These calculated values have been blurred a little, so none is exact.

For a Ga-on-As antisite neighboring a Ga-on-As antisite in zinc-blende GaAs, the binding energy (positive if bound) for Ga_As^0 + Ga_As^0 → (Ga_As–Ga_As)^0 expected from approximate HSE06 is 1.08 eV.
Our approximate HSE06 estimate of the binding energy (positive if bound) for Fermi level at the valence band maximum for Te replacing As neighboring Zn replacing Ga in zinc-blende GaAs (F-43m, #216) is about 1.23 eV.
Our approximate HSE06 estimate of the binding energy (positive if bound) for Cl_C^+2 + Mg_Si^-2 → (Cl_C–Mg_Si)^0 for Cl on C's site next to Mg on Si's site in 4H-SiC (P63mc) is about 3.6 eV.
For Mg replacing Hf neighboring Ta replacing Hf in monoclinic HfO2 (P21/c, #14) (remark: the host may rearrange around Mg_Hf–Ta_Hf(+1)), the binding energy (positive if bound) for Mg_Hf^0 + Ta_Hf^+1 → (Mg_Hf–Ta_Hf)^+1 at the approximate HSE06 level of theory is about -0.01 eV.
The approximate r2SCAN number for the binding energy (positive if bound) for P_Ge^+1 + Sn_Ge^0 → (P_Ge–Sn_Ge)^+1 of P replacing Ge neighboring Sn replacing Ge in zinc-blende Si0.5Ge0.5 (F-43m, #216, an ordered alloy) (remark: P_Ge–Sn_Ge(+1) can rearrange into a lower defect; Sn_Ge(0) can rearrange into a lower defect) is 0.54 eV.
Next is a missing B atom neighboring a H interstitial in zinc-blende BN, where approximate r2SCAN puts the binding energy (positive if bound) for V_B^-2 + H_i^+1 → (V_B–H_i)^-1 at about 6.3 eV.
